Neural-network predictions:

With ML-r²SCAN, we obtain for CaInCo2As2 [Cmm2, #35] a shear elastic modulus of 45.0 GPa.